Surrogate-model predictions

1. NdCd(110) (Pm-3m)/RbNdSe2(0001) (R-3m): estimated r2SCAN+rVV10 (remark: this method failed a lab check: work of separation) ideal work of separation 0.27 J m-2
2. TaN(10-10) (P-62m)/NbN(10-10) (P-6m2): estimated r2SCAN+rVV10 ideal work of separation 3.68 J m-2
3. BaCu2O2(001) (I41/amd)/CaSnO3(010) (Pnma): estimated r2SCAN+rVV10 ideal work of separation 2.57 J m-2
4. Ti2O(10-10) (P-3m1)/Mo(110) (Im-3m): estimated r2SCAN+rVV10 ideal work of separation 5.08 J m-2
5. CuAu(101) on top of N-terminated TaN(10−12) (tungsten carbide type): estimated r2SCAN+rVV10 (remark: this method has passed no lab check, and failed one on pairs that react) ideal work of separation 1.52 J m-2
6. Ta(100) (Im-3m)/CdP2(100) (Pna21): estimated r2SCAN+rVV10 (remark: this method failed a lab check: work of separation) ideal work of separation 3.11 J m-2
7. Zr2Si(001) (I4/mcm)/VB2(10-12) (P6/mmm): estimated r2SCAN+rVV10 ideal work of separation 4.45 J m-2
8. Fm-3m Rb2Te(111) on R-3m CdCl2(0001): estimated r2SCAN+rVV10 ideal work of separation 0.18 J m-2